ML estimates for materials that may not exist (not calculations):

Compound, Space group, System, Functional, Remark, Result
BaBiO3(111)/Sr2SnS4(100), -, -, ML-r²SCAN+rVV10 with HSE06 band edges, -, valence band lineup (BaBiO3 measured from Sr2SnS4) 1.00 eV
monoclinic Ag8GaAl3B4S16, "C2/m, monoclinic", -, ML-r2SCAN, -, hole effective mass mh* 1.87 m_0
K0.5Na0.5TaO3/CaHf0.25Ti0.75O3 on Ba0.5Sr0.5Zr0.25Ge0.75O3(001), -, -, an ML model of a dielectric-dependent hybrid + SOC, this method failed a lab check, valence band lineup (K0.5Na0.5TaO3 measured from CaHf0.25Ti0.75O3) -0.08 eV
a-Al0.48Y0.31Hf0.21O1.07N0.357, -, -, ML-r²SCAN+rVV10, a learned potential made the glass, energy of formation from the elements -3.00 eV per atom
a-La0.83Zr0.15Hf0.02O0.929N0.437, -, -, ML-r²SCAN+rVV10, a learned potential made the glass, Young's modulus 77 GPa
tetragonal Nb6Dy2SmGe6, "I4/mmm, tetragonal", -, ML-r2SCAN, -, B0 129 GPa
tetragonal WSrO4, "P4/nbm, tetragonal", phosphorus dopant on an oxygen site, ML-HSE06, further charges may be stable, (0/-1) level relative to the valence band maximum 3.55 eV
Pd(110)/1L WSSe (S side down) contact, -, -, ML-r²SCAN+rVV10 with HSE06 band edges, this method failed a lab check, n-type SBH 0.89 eV
tetragonal Rh3CoFe4, "P4/mmm, tetragonal", "neutral rhodium vacancy, Rh-rich", ML-r2SCAN, -, formation energy E_f 1.70 eV
Hf3Au2Ga, Fd-3m, -, ML-r2SCAN, -, predicted electronic band gap 0.00 eV
amorphous Tb0.7Sr0.3O0.98N0.25 on 4H-SiC, -, -, ML-r²SCAN with hybrid band edges, a learned potential made the glass; this method failed a lab check; 4f levels left out, conduction-band offset ΔEc (barrier for electrons) -0.34 eV
orthorhombic AgVTl3SbS6, "Cmc21, orthorhombic", "tantalum dopant on a vanadium site, in the growth that favours it most", ML-r²SCAN+rVV10 with HSE06 band edges, further charges may be stable, energy of defect formation with the Fermi level at the gap centre 0.46 eV
Sc2HfVO4, P-6m2, "neutral O vacancy, O-rich", ML-r2SCAN, -, formation energy E_f 6.15 eV
AuPd2, Fm-3m, "Pd migration by the vacancy mechanism, path: the easiest", ML-r²SCAN on a learned potential's paths, -, diffusion energy barrier 0.96 eV
W5Ta4Se30, P3, -, ML-HSE06+D3, -, ΔHf -0.54 eV per atom
Ta5B6 on c-BN(110), -, -, ML-r²SCAN with HSE06 band edges, this method failed a lab check, n-type SBH 3.06 eV